amorphous 78.6Ta2O5–12.5ZrO2–8.9HfO2 (mol%) / ML-r2SCAN with HSE06's shift (remark: a learned potential made the glass; this method failed a lab check) / estimated optical band gap Eg from the Tauc plot: 4.7 eV
a-Si0.5Nb0.36P0.14O1.693N0.372 / ML-r2SCAN with HSE06's shift (remark: a learned potential made the glass; this method failed a lab check) / estimated optical band gap Eg from the Tauc plot: 3.8 eV
amorphous As8In3Te78Se11 / ML-r2SCAN with HSE06's shift (remark: a learned potential made the glass; this method failed a lab check) / estimated optical band gap Eg from the Tauc plot: 0.6 eV
amorphous Al62P38 oxide / ML-r2SCAN with HSE06's shift (remark: a learned potential made the glass; this method failed a lab check) / estimated optical band gap Eg from the Tauc plot: 6.7 eV
a-Ga4Al89S7 / ML-r2SCAN with HSE06's shift (remark: a learned potential made the glass; this method failed a lab check) / estimated optical band gap Eg from the Tauc plot: 2.1 eV
a-Sb61Te19S20 / ML-r2SCAN with HSE06's shift (remark: a learned potential made the glass; this method failed a lab check) / estimated optical band gap Eg from the Tauc plot: 0.4 eV
a-Si0.79Hf0.21O1.106N0.596 / ML-r2SCAN with HSE06's shift (remark: a learned potential made the glass; this method failed a lab check) / estimated optical band gap Eg from the Tauc plot: 4.4 eV
amorphous As20Ge4Te73Se3 / ML-r2SCAN with HSE06's shift (remark: a learned potential made the glass; this method failed a lab check) / estimated optical band gap Eg from the Tauc plot: 0.6 eV
amorphous Si47Nb42Al5Bi6 oxide / ML-r2SCAN with HSE06's shift (remark: a learned potential made the glass; this method failed a lab check) / estimated optical band gap Eg from the Tauc plot: 4.5 eV
a-W0.78Zr0.22O0.355N1.617 / ML-r2SCAN with HSE06's shift (remark: a learned potential made the glass; this method failed a lab check) / estimated optical band gap Eg from the Tauc plot: 2.7 eV
a-Sb56S34Te10 / ML-r2SCAN with HSE06's shift (remark: a learned potential made the glass; this method failed a lab check) / estimated optical band gap Eg from the Tauc plot: 0.6 eV
a-As40Sb27Se33 / ML-r2SCAN with HSE06's shift (remark: a learned potential made the glass; this method failed a lab check) / estimated optical band gap Eg from the Tauc plot: 0.8 eV
a-Si0.71Ca0.19B0.1O0.704N0.704 / ML-r2SCAN with HSE06's shift (remark: a learned potential made the glass; this method failed a lab check) / estimated optical band gap Eg from the Tauc plot: 5.1 eV
amorphous 67.6La2O3–12.6Sc2O3–19.8CaO (mol%) / ML-r2SCAN with HSE06's shift (remark: a learned potential made the glass; this method failed a lab check) / estimated optical band gap Eg from the Tauc plot: 4.9 eV
a-Si0.7Al0.3O0.687N0.775 / ML-r2SCAN with HSE06's shift (remark: a learned potential made the glass; this method failed a lab check) / estimated optical band gap Eg from the Tauc plot: 5.1 eV
a-Hf0.67Pb0.19Mg0.14O1.133N0.358 / ML-r2SCAN with HSE06's shift (remark: a learned potential made the glass; this method failed a lab check) / estimated optical band gap Eg from the Tauc plot: 3.3 eV
amorphous 56HfO2-28ZrO2-16SiO2 (mol%) / ML-r2SCAN with HSE06's shift (remark: a learned potential made the glass; this method failed a lab check) / estimated optical band gap Eg from the Tauc plot: 5.4 eV
amorphous Si41Ge11Te48 / ML-r2SCAN with HSE06's shift (remark: a learned potential made the glass; this method failed a lab check) / estimated optical band gap Eg from the Tauc plot: 1.0 eV
amorphous Sb25In9Te49Se17 / ML-r2SCAN with HSE06's shift (remark: a learned potential made the glass; this method failed a lab check) / estimated optical band gap Eg from the Tauc plot: 0.8 eV
amorphous 50.4Al2O3–31.6TiO2–18WO3 (mol%) / ML-r2SCAN with HSE06's shift (remark: a learned potential made the glass; this method failed a lab check) / estimated optical band gap Eg from the Tauc plot: 4.2 eV
amorphous Ge12Se69Te19 / ML-r2SCAN with HSE06's shift (remark: a learned potential made the glass; this method failed a lab check) / estimated optical band gap Eg from the Tauc plot: 1.2 eV
a-Y8Se70Ti22 / ML-r2SCAN with HSE06's shift (remark: a learned potential made the glass; this method failed a lab check) / estimated optical band gap Eg from the Tauc plot: 1.7 eV
amorphous Hf64Ca23Si13 oxide / ML-r2SCAN with HSE06's shift (remark: a learned potential made the glass; this method failed a lab check) / estimated optical band gap Eg from the Tauc plot: 5.7 eV
amorphous Al64Ti36 oxide / ML-r2SCAN with HSE06's shift (remark: a learned potential made the glass; this method failed a lab check) / estimated optical band gap Eg from the Tauc plot: 4.3 eV
a-In45Ta14S41 / ML-r2SCAN with HSE06's shift (remark: a learned potential made the glass; this method failed a lab check) / estimated optical band gap Eg from the Tauc plot: 1.2 eV
amorphous Hf51Ga21C19Y9 oxide / ML-r2SCAN with HSE06's shift (remark: a learned potential made the glass; this method failed a lab check) / estimated optical band gap Eg from the Tauc plot: 5.4 eV
a-As7Se77Te16 / ML-r2SCAN with HSE06's shift (remark: a learned potential made the glass; this method failed a lab check) / estimated optical band gap Eg from the Tauc plot: 1.1 eV
a-Ge17Si10Te66Se7 / ML-r2SCAN with HSE06's shift (remark: a learned potential made the glass; this method failed a lab check) / estimated optical band gap Eg from the Tauc plot: 0.7 eV
a-Si0.79Zr0.21O1.505N0.33 / ML-r2SCAN with HSE06's shift (remark: a learned potential made the glass; this method failed a lab check) / estimated optical band gap Eg from the Tauc plot: 4.6 eV
amorphous 63HfO2-27SiO2-10SnO2 (mol%) / ML-r2SCAN with HSE06's shift (remark: a learned potential made the glass; this method failed a lab check) / estimated optical band gap Eg from the Tauc plot: 5.1 eV
a-Si28Bi28Ag4Te40 / ML-r2SCAN with HSE06's shift (remark: a learned potential made the glass; this method failed a lab check) / estimated optical band gap Eg from the Tauc plot: 0.7 eV
a-As30Sb70 / ML-r2SCAN with HSE06's shift (remark: a learned potential made the glass; this method failed a lab check) / estimated optical band gap Eg from the Tauc plot: 0.3 eV